Pr₂Ir₃Al (P6₃/mmc, #194); ML-HSE06 (remark: 4f levels left out); predicted VBM–CBM gap 0.00 eV
Ru₂TeSe₃ (Pm, #6); ML-HSE06; predicted VBM–CBM gap 0.81 eV
Ag₂HgCl₄ (Fd-3m, #227); ML-HSE06; predicted VBM–CBM gap 2.01 eV
Sr3Y3In2GeSb3S13 (Pnma); ML-HSE06; predicted VBM–CBM gap 1.27 eV
In₂Ga₄O₉ (P-1, #2); ML-HSE06; predicted VBM–CBM gap 3.59 eV
CdZnO₂ (I-42d, #122); ML-HSE06; predicted VBM–CBM gap 1.43 eV
Sc₂Pd₅Bi₃ (Pm, #6); ML-HSE06; predicted VBM–CBM gap 0.00 eV
AuCrS₂ (R3m, #160); ML-GW (G₀W₀@HSE06); predicted VBM–CBM gap 1.92 eV
Na₄SnSi₂Te₆ (C2, #5); ML-HSE06; predicted VBM–CBM gap 1.87 eV
Ag₂Zn₃SiS₆ (P31m, #157); ML-HSE06; predicted VBM–CBM gap 2.13 eV
RbAg₂VS₄ (Ama2, #40); ML-HSE06; predicted VBM–CBM gap 1.88 eV
CaBi4Ti4O15 (Cmcm); ML-HSE06; predicted VBM–CBM gap 3.55 eV
Zn2BeTe3 (Cmc21); ML-HSE06; predicted VBM–CBM gap 2.81 eV
Rb₃Gd₂Sc₂Ta₃Se₆O₉ (P-1, #2); ML-HSE06; predicted VBM–CBM gap 2.52 eV
Cs₂ZrO₂(O₂) (Pbcn, #60); an ML model of an optimally tuned hybrid with spin-orbit coupling; predicted VBM–CBM gap 7.10 eV
TlYS2 (P63/mmc); ML-HSE06+D3; predicted VBM–CBM gap 2.02 eV
barium pyrovanadate (C2/m, #12); ML-HSE06; predicted VBM–CBM gap 4.94 eV
C₁₈H₁₂F₄PdN₂O₆ (P-1, #2); ML-HSE06; predicted VBM–CBM gap 3.54 eV
Ba2MnSe4 (Pnma); ML-HSE06; predicted VBM–CBM gap 0.00 eV
InTmB (P4/nmm, #129); ML-HSE06 (remark: 4f levels left out); predicted VBM–CBM gap 0.00 eV
KSiGaC₂ (P-3, #147); ML-HSE06; predicted VBM–CBM gap 1.85 eV
SrNiIr₄Hf₂ (P4/mmm, #123); ML-HSE06; predicted VBM–CBM gap 0.00 eV
Cs2Al2P3O8F7 (Aea2); ML-HSE06; predicted VBM–CBM gap 7.70 eV
K₂ICl₇ (C2/c, #15); ML-HSE06; predicted VBM–CBM gap 3.19 eV